ML-r²SCAN+rVV10 gives AgPd₂Te₆ (space group R-3, no. 148) an average sound speed v_avg of 1.8 km s⁻¹.
ML-r²SCAN predicts that LaCoAg2BIr (space group Pmmm) has an average sound speed v_avg of 2.5 km s⁻¹.
ML-r²SCAN+rVV10 predicts that Ag₃₅AuCaLaSe (space group P6₃/mmc, no. 194) has an average sound speed v_avg of 1.8 km s⁻¹.
ML-r²SCAN predicts that In3Ru3Pb2F22 (space group P-43m) has an average sound speed v_avg of 2.3 km s⁻¹.
ML-r²SCAN+rVV10 gives Sb₂SnY₄ (space group I-42d, no. 122) an average sound speed v_avg of 2.7 km s⁻¹.
ML-r²SCAN predicts that Y2Ge3Zn (space group Imm2) has an average sound speed v_avg of 2.9 km s⁻¹.
ML-r²SCAN gives As₂ErSbSc₂ (space group I4/mmm, no. 139) an average sound speed v_avg of 3.2 km s⁻¹.
ML-r²SCAN gives As₄Ti₃Zr (space group P3m1, no. 156) an average sound speed v_avg of 3.9 km s⁻¹.
ML-r²SCAN gives Cu₃MgN (space group Pm-3m, no. 221) an average sound speed v_avg of 3.3 km s⁻¹.
ML-r²SCAN gives Ga₃RuSc₄ (space group P4/mmm, no. 123) an average sound speed v_avg of 3.4 km s⁻¹.
ML-r²SCAN gives Ca₃CuRhS₆ (space group C2/c, no. 15) an average sound speed v_avg of 3.1 km s⁻¹.
ML-r²SCAN predicts that BCuHg₂Se₄ (space group I-4, no. 82) has an average sound speed v_avg of 2.1 km s⁻¹.
ML-r²SCAN+U predicts that Sc₃Se₆Ti (space group P-1, no. 2) has an average sound speed v_avg of 3.0 km s⁻¹.
ML-r²SCAN predicts that Zr3ZnAl3Ge2 (space group P-62m) has an average sound speed v_avg of 3.6 km s⁻¹.
ML-r²SCAN predicts that Ag₃BaIn (space group C2/m, no. 12) has an average sound speed v_avg of 1.5 km s⁻¹.
ML-r²SCAN+rVV10 predicts that AlBaSbSe₄ (space group P2₁/m, no. 11) has an average sound speed v_avg of 1.7 km s⁻¹.
ML-r²SCAN predicts that BaInRuZn₂ (space group P4/mmm, no. 123) has an average sound speed v_avg of 2.3 km s⁻¹.
ML-r²SCAN gives K₃Na₃O₂₀Se₄V₂ (space group P6₃/mcm, no. 193) an average sound speed v_avg of 2.7 km s⁻¹.
ML-r²SCAN predicts that AsHf (space group Fm-3m, no. 225) has an average sound speed v_avg of 2.7 km s⁻¹.
ML-r²SCAN predicts that CoSc₂Ti₃ (space group P4/mmm, no. 123) has an average sound speed v_avg of 3.7 km s⁻¹.
ML-r²SCAN predicts that orthorhombic AsCsH₂O₄ has an average sound speed v_avg of 1.8 km s⁻¹.
ML-r²SCAN gives ScIn2Si4Al (space group R-3m) an average sound speed v_avg of 3.2 km s⁻¹.
ML-r²SCAN predicts that Ga₂Hg₃S₆ (space group P2₁, no. 4) has an average sound speed v_avg of 1.9 km s⁻¹.
ML-r²SCAN predicts that Ga₃GeLa₂ (space group Pmm2, no. 25) has an average sound speed v_avg of 3.3 km s⁻¹.